# A fitted model's guesses for materials that may not exist

[ML-DFT-HSE06] Ca4MnO5 (I4/m): electronic permittivity = 3.60
[ML-r2SCAN+rVV10] TiN(001) on Sc-ended ScB2(0001) (aluminium diboride structure) (remark: this method failed a lab check): work of separation = 2.27 J/m²
[ML-DFT-HSE06] Ag2Zn9Al (P4/mmm, No. 123): estimated band gap = 0.00 eV
[ML-DFT-r2SCAN] Ba8BiAs7 (F-43m, No. 216), neutral Bi vacancy, Bi-rich chemical potentials: formation energy = 2.53 eV
[ML-DFT-HSE06] KAs4O6(N3) (P6/mmm), (11-20) surface, from the bulk band edges: ionization energy = 5.68 eV
[ML-r2SCAN+rVV10 with HSE06 band edges] Ni(111)/YTaO4(−111): electron barrier = 1.94 eV
[ML-DFT-r2SCAN] Sr3AlWN5 (P21, No. 4): bulk modulus = 87 GPa
[ML-GW (G0W0@r2SCAN)] CsSc2TaO6 (R-3, No. 148): estimated band gap = 6.78 eV
[ML-r2SCAN+rVV10] Fm-3m NbN(100) on P-421m AgYTe2(100) (remark: this method failed a lab check): work of separation = 0.76 J/m²
[ML-DFT-r2SCAN] LaMg2TaN4 (P3121, No. 152), temperature: 300: mean lattice thermal conductivity with one isotope of each element at 300 K by the Boltzmann equation in r2SCAN = 3.06 W/(m K)
[ML-DFT-r2SCAN] SrY5Rb6 (Cmmm, No. 65): plasma frequency = 1.51 eV
[ML-DFT-PBEsol] (110) Cr4Fe2Pd13Au3 surface (F-43m, No. 216): surface energy = 1.83 J/m²
[ML-r2SCAN+rVV10] (11-20) NaSrF3 surface (R3c, No. 161): ionization energy = 7.63 eV
[ML-DFT-HSE06] ZnMo6PtRh5 (P63/mmc): estimated band gap = 0.00 eV
[ML-DFT-r2SCAN] ScFe2CoC (P4/mmm, No. 123): formation energy = -0.05 eV per atom
[ML-r2SCAN with HSE06's shift] glassy Nb58Ge6As14Se22 (remark: a learned potential made the glass; this method failed a lab check): estimated Tauc gap = 2.53 eV